Estimates, from a fitted model

Columns: ML-estimated band gap [eV]; ML-estimated characteristic Debye temperature [K]
Sr<sub>1.5</sub>Co<sub>1.5</sub>F<sub>3</sub>BiS<sub>3</sub>, 1.7, 273
TiTa3O6, 0.44, 434
Dy<sub>1.98</sub>O<sub>7</sub>Pr<sub>0.02</sub>Ti<sub>2</sub>, 3.6, 526
CsPrSiSe<sub>4</sub>, 2.8, 167
FeBiSe, 0.18, 248
Hg<sub>0.9</sub>Cd<sub>0.1</sub>S, 1.3, 155
Zn<sub>0.05</sub>Mg<sub>6.95</sub>B<sub>4</sub>Se<sub>13</sub>, 2.8, 242
Li<sub>2</sub>Al<sub>0.1</sub>B<sub>1.9</sub>Se<sub>5</sub> (C2/c, No. 15), 2.4, 205
BaSr<sub>2</sub>InN<sub>3</sub>, 1.2, 284
LiZnSb<sub>0.5</sub>P<sub>0.5</sub>, 1.3, 359
Lu0.1Ho1.9O3 (C2/m), 5.4, 387
YbNb2AlO8, 4.3, 524
SrAgPS<sub>4</sub>, 3.1, 249
BaCsF<sub>3</sub>, 9.8, 220
Sn<sub>2</sub>BiSe<sub>2</sub>I<sub>3</sub>, 1.3, 134
Hf<sub>6</sub>H<sub>2</sub>O<sub>13</sub>, 5.4, 438
Cs<sub>0.6</sub>Rb<sub>0.4</sub>TaWO<sub>6</sub>, 3.6, 321
BaSnS1.8O0.2, 2.2, 194
Sm<sub>0.2</sub>Y<sub>0.8</sub>CoO<sub>2.982</sub> (Pnma, No. 62), 1.4, 543
NaBi<sub>3</sub>WO<sub>5</sub>F<sub>6</sub>, 3.6, 260
P<sub>0.95</sub>O<sub>0.05</sub>, 1.3, 304
Na<sub>6</sub>Ge<sub>2</sub>O<sub>7</sub>, 4.5, 419
K2ZrI6, 2.2, 116
Cu<sub>2</sub>CdSn<sub>0.38</sub>Ge<sub>0.62</sub>S<sub>4</sub> (I-4, No. 82), 1.7, 285